Q: What does ML-r²SCAN+rVV10 give for Bi2CaBaFr2 (space group Pmc21, No. 26)?
A: The elastic shear modulus is 9 GPa.

Q: What does ML-HSE06 + SOC give for the CdTe/Hg0.4375Mg0.5625Te interface, strained to MgSe0.1875Te0.8125 (110) (remark: this method failed a lab check)?
A: The conduction band offset ΔE_c (positive if lower in the first layer) is -0.1 eV.

Q: What does an ML model of a dielectric-dependent hybrid + SOC give for SrHf0.75Ti0.25O3/Ba0.5Sr0.5TiO3 on KNbO3(001) (remark: this method failed a lab check)?
A: The conduction band offset ΔE_c (positive if lower in the first layer) is -1.1 eV.

Task: estimate the ML-HSE06 hybrid DFT result for a Ti-on-Ba antisite defect (Ti(Ba)) in dibarium titanate (space group Pnma, No. 62) (remark: further charges may be stable).
Answer: donor level (+/0) above E_v 4.2 eV

Task: estimate the ML-r2SCAN meta-GGA result for RbLiN2O6 (space group Pc, No. 7).
Answer: E_form -1.0 eV atom⁻¹

Q: What does ML-r2SCAN meta-GGA give for melt-quenched amorphous Fe0.85P0.06Co0.05Mg0.04 (remark: a learned potential made the glass)?
A: The gravimetric density is 7.2 g/cm3.

Q: What does ML-r²SCAN+rVV10 give for CuPdVP2 (space group P21/m, No. 11)?
A: The E_form is -0.5 eV atom⁻¹.

Q: What does ML-r²SCAN+rVV10, from the Fermi surface give for Mo6SrTe8 (space group R-3, No. 148)?
A: The average plasma frequency ω_p is 1.1 eV.